Surrogate-model predictions for materials that may not exist (not calculations):

At the ML-RPBE level, the (012) facet of PuFeAl₄ (space group Pmma, #51) shows an adsorption energy of C by RPBE of 1.79 eV.

At the ML-RPBE level, the (415̄6) facet of Ce₆SbS₁₂ (space group R3̄, #148) shows an adsorption energy of CO by RPBE of -0.43 eV.

At the ML-RPBE level, the (331) facet of Al₈SbAs₇ (space group F4̄3m, #216) shows an adsorption energy of O by RPBE of -0.31 eV.

At the ML-r2SCAN meta-GGA level, the (001) facet of NiZn₄Ge (space group P4/nmm, #129) shows an adsorption energy of H by r2SCAN of 0.20 eV.

At the ML-RPBE level, the (010) facet of GdCu₃Al₂ (space group Cmmm, #65) shows an adsorption energy of N by RPBE of -1.31 eV.

At the ML-r2SCAN meta-GGA level, the (001) facet of Mo₅Sc₂ (space group P4₂mc, #105) shows an adsorption energy of F by r2SCAN of -2.69 eV.

According to an ML model of the study of adsorption in HSE06+D4 (starting from r²SCAN+rVV10's structures), the (131) facet of Ca₆As₂Se₃ (space group C2/m, #12) has an adsorption energy of O by HSE06+D4 of -0.20 eV.

According to an ML model of the study of adsorption in HSE06+D4 (starting from r²SCAN's structures), the (010) facet of La₂GaSi (space group Amm2, #38) has an adsorption energy of O by HSE06+D4 of -2.26 eV.